Formula & Method & Remark & Interface separation energy [J m⁻²] \\
\hline
Pd(111) in contact with Mo$_2$N(100) (anti-anatase type) & ML-r²SCAN+rVV10 & this method failed a lab check & 3.8 \\
Al(111) on IrO2(110) (rutile structure) & ML-r²SCAN+rVV10 & this method failed a lab check & 3.7 \\
Ba(110) in contact with S-ended Ti$_2$SC(0001) (211 MAX type) & ML-r²SCAN+rVV10 & this method failed a lab check & 2.1 \\
Pd(001) in contact with LiCl(110) (rock salt type) & ML-r²SCAN+rVV10 & this method failed a lab check & 0.8 \\
NiAl(110) in contact with LiTaO$_3$(10$\bar{1}$0) (lithium niobate type) & ML-r²SCAN+rVV10 & this method failed a lab check & 1.0 \\
Ni(001) on Ga2O3(11−20) (corundum structure) & ML-r²SCAN+rVV10 & this method failed a lab check & 2.0 \\
Ca(111) in contact with Li$_2$O(111) (antifluorite type) & ML-r²SCAN+rVV10 & this method failed a lab check & 0.3 \\
Cu(001) in contact with SrMoO$_3$(110) (cubic perovskite type) & ML-r²SCAN+rVV10 & this method failed a lab check & 1.6 \\
Cu(001) in contact with AlF$_3$(11$\bar{2}$0) (rhombohedral trifluoride type) & ML-r²SCAN+rVV10 & this method failed a lab check & 0.3 \\
Zn(0001) in contact with TiO$_2$(100) (rutile structure) & ML-r²SCAN+rVV10 & this method failed a lab check & 0.5 \\
Ca(111) on SiC(110) (zinc blende structure) & ML-r²SCAN+rVV10 & this method failed a lab check & 2.4 \\
AgMg(110) in contact with ZrSi(210) (FeB type) & ML-r²SCAN+rVV10 & this method failed a lab check & 2.0 \\
CuZn(110) in contact with B-ended W$_2$B(001) (CuAl2 type) & ML-r²SCAN+rVV10 & this method failed a lab check & 3.1 \\
Pb(111) on W2B(101) (CuAl2 structure) & ML-r²SCAN+rVV10 & this method failed a lab check & 2.4 \\
W(110) on La2O3(0001) (A-type sesquioxide structure) & ML-r²SCAN+rVV10 & this method failed a lab check & 1.6 \\
Cd(0001) in contact with KBr(110) (rock salt type) & ML-r²SCAN+rVV10 & this method failed a lab check & 0.3 \\